Estimated by a model fitted to DFT

{"formula": "α-Al2O3", "sg": "R-3c", "case": "substitutional Cd on the Al site directly beside one Li atom in place of a host Al atom", "xc": "estimated HSE06", "remark": "shallow levels aren't counted", "location of ε(-1/-2) above the valence band edge [eV]": 1.73}
{"formula": "wurtzite GaN", "sg": "P63mc", "case": "Cu_Ga-P_N pair", "xc": "ML-estimated HSE06", "remark": "shallow levels aren't counted", "-1/-2 level relative to the VBM [eV]": 2.18}
{"formula": "monoclinic HfO2", "sg": "P21/c", "case": "Cd_Hf-F_O complex", "xc": "surrogate HSE06", "remark": "shallow levels aren't counted", "transition level for 0/-1 relative to the VBM [eV]": 0.88}
{"formula": "HfZrO4", "sg": "Pc", "case": "nearest-neighbor pair of Ta at a Hf site and Be substituting for Zr, an ordered alloy", "xc": "surrogate HSE06", "remark": "shallow levels aren't counted", "thermodynamic +3/+2 level above the valence band [eV]": 0.34}
{"formula": "monoclinic ZrO2", "case": "Mn at a site normally held by Zr and In occupying one Zr site on neighbouring sites", "xc": "estimated HSE06", "remark": "shallow levels aren't counted", "ε(0/-1) referenced to the valence band edge [eV]": 1.31}
{"formula": "alpha-quartz SiO2", "sg": "P3221", "case": "Fe on Si's site next to a vacancy of O", "xc": "estimated HSE06", "remark": "shallow levels aren't counted", "ε(0/-1) − E_V [eV]": 3.91}
{"formula": "4H-SiC", "case": "Al on C's site next to Ti on Si's site", "xc": "ML-predicted HSE06", "remark": "shallow levels aren't counted", "transition level above valence band (0/-1) [eV]": 1.6}
{"formula": "wurtzite AlN", "sg": "P63mc", "case": "I on N's site next to P on N's site", "xc": "ML-estimated HSE06", "remark": "shallow levels aren't counted", "+3/+2 level, VBM-referenced [eV]": 0.28}